Ag2CdGeO2S2 (Fmm2) by ML-r2SCAN+rVV10 => transverse sound speed 1.73 km/s
Ag4Zr (I4/m) by ML-r2SCAN => transverse sound speed 1.91 km/s